Estimated by a model fitted to DFT

La(111)/Si3N4(0001) (β-silicon nitride type) stack / estimated r2SCAN+rVV10 (remark: this method failed its lab check) / interfacial cleavage energy 2.81 J m-2
P6/mmm YbSi2(10-11) on Cc Cu2SiSe3(010) / estimated r2SCAN+rVV10 (remark: this method failed a lab check: work of separation) / work of separation (WoS) 1.2 J m-2